Approximate values: calculated results with some random noise added.

For reference, the approximate HSE06 E_bind for neutral defects (> 0 is attractive) for a complex of In on a lattice site and the O interstitial (In_Si–O_i) in c-silicon is -0.13 eV.
For Sb migration by the interstitial mechanism in AlAs (F-43m, zinc-blende, charge -1) (remark: In r2SCAN a form with the displaced host atom further from the guest, or the host further rearranged, lies up to 0.6 eV below the lowest compact form), the 3D migration barrier expected from approximate HSE06 is about 0.6 eV.
The short answer is that the approximate r2SCAN+rVV10 work of separation W_sep for Pnma NiSi(001) on P63/mmc Ti2AlN(10-10) is 2.72 J m⁻².
For Al0.125Ga0.875As0.375Sb0.625/AlSb0.5As0.5 (substrate: InP(001)), the approximate HSE06 with spin–orbit coupling CBO (AlAs0.5Sb0.5 − Al0.125Ga0.875As0.375Sb0.625) is 0.20 eV.
When S migration by the interstitial mechanism in HfSiO4 (I41/amd, zircon-type, charge -2) (remark: In r2SCAN a form with the displaced host atom further from the guest, or the host further rearranged, lies up to 0.7 eV below the lowest compact form) is treated with approximate r²SCAN, the 3D migration energy E_m (upper bound) is about 0.50 eV.
The short answer is that the approximate HSE06 E_bind for neutral defects (> 0 is attractive) for a complex of a substitutional Ca impurity at the Y site and a substitutional Si impurity at the Y site (CaY–SiY) in cubic yttria (Ia-3) is about 4.8 eV.
We consider P_Ge or P_Si at the Ge/Si0.25Ge0.75(001) heterointerface (1.59×10¹⁴ cm⁻²) (remark: the alloy is an ordered stand-in), for which the approximate HSE06 impurity segregation energy (interface minus bulk Si0.25Ge0.75) is -0.1 eV.
Question: For a complex of a substitutional Ca impurity at the Hf site and a substitutional Ta impurity at the Hf site (CaHf–TaHf) in monoclinic hafnia (P21/c), what is the metastable (0/-) charge transition level above the VBM in approximate r²SCAN? Answer: 0.48 eV.
Our approximate r²SCAN estimate of the ΔE relative to the closest pair (lowest found, q = 0, d = 4.21 Å) for a complex of a substitutional F impurity at the O site and a substitutional N impurity at the O site (FO–NO) in zircon (ZrSiO4) is about 0.23 eV.
According to approximate PBE0, the E_bind for Mg_In′ + v_In′′′ ⇌ (Mg_In–v_In)′′′′ (> 0 is attractive) for Mg on In's site next to a vacancy of In in bixbyite In2O3 (Ia-3) (remark: Mg_In–v_In(-4) may not be converged) equals -0.3 eV.
The approximate HSE06 data give the 2D migration barrier in the (0 0 1) plane for Ga interstitial migration in hexagonal boron nitride (P63/mmc, charge state +1) as about 0.79 eV.
With approximate HSE06, the (+/-) charge transition level above the VBM for a complex of a substitutional F impurity at the O site and a substitutional Sr impurity at the Hf site (FO–SrHf) in HZO (Pc, compositionally ordered alloy) (remark: the host may rearrange around F_O–Sr_Hf(+1)) is 0.69 eV.
